Crystal  Space group  Theory  Result
Zr₄Mo₈Pd₃Rh₅  P2₁/m  ML-r²SCAN  unscreened plasma frequency 2.95 eV
Cr₅B₁₆  Pmma  ML-r²SCAN  unscreened plasma frequency 2.35 eV
Hf₉Al₃Fe₆Pd₂Au₄  P3m1  ML-r²SCAN  unscreened plasma frequency 1.94 eV
Sr₂PdIn₂  C2/m  ML-r²SCAN  unscreened plasma frequency 3.29 eV
Ni₂Cu  Cmmm  ML-r²SCAN  unscreened plasma frequency 5.97 eV
Co2SnSb  P-6m2  ML-r²SCAN  unscreened plasma frequency 4.35 eV
HfCu8NiPd7  Fm-3m  ML-r²SCAN  unscreened plasma frequency 3.76 eV
Mg₃Au₂Sn  P4/mmm  ML-r²SCAN  unscreened plasma frequency 8.32 eV
Hf₃Mo₂Ag  P4/mmm  ML-r²SCAN  unscreened plasma frequency 4.68 eV
CaAg₆Sb₂  P4/mmm  ML-r²SCAN  unscreened plasma frequency 4.78 eV
Ta₂WCu  Pbcm  ML-r²SCAN  unscreened plasma frequency 4.15 eV
Mn₉Co₈CuAl₁₈  C2/m  ML-r²SCAN  unscreened plasma frequency 3.25 eV
MoIr5Pt3  P42/mcm  ML-r²SCAN  intraband plasma energy at the r2SCAN level 5.58 eV
La₂CdN  Cmcm  ML-r²SCAN, from the Fermi surface  ⟨ω_p⟩ 2.98 eV
RbMg₄Cu₂  I4/mcm  ML-r²SCAN  unscreened plasma frequency 4.88 eV
Nd₈SiGe₂Au₄  P4/mmm  ML-r²SCAN, from the Fermi surface  ⟨ω_p⟩ 2.51 eV
GeHf3S6  R-3  ML-r²SCAN  unscreened plasma frequency 2.55 eV
BaHf3ZrB8Pd  C2/m  ML-r²SCAN  intraband plasma energy at the r2SCAN level 3.02 eV
Fe2Co3Pd5  P4/mmm  ML-r²SCAN  unscreened plasma frequency 6.16 eV
Pd₄GeAs  Pnma  ML-r²SCAN  unscreened plasma frequency 3.66 eV
Ti3CP  Pnma  ML-r²SCAN  unscreened plasma frequency 2.77 eV
La₃ZnCo₂Ni₅  P2  ML-r²SCAN  unscreened plasma frequency 1.77 eV
GdNb2Sn2  I4/mmm  ML-r²SCAN  unscreened plasma frequency 3.61 eV
TiGa₃  Pm3̄m  ML-r²SCAN  unscreened plasma frequency 6.82 eV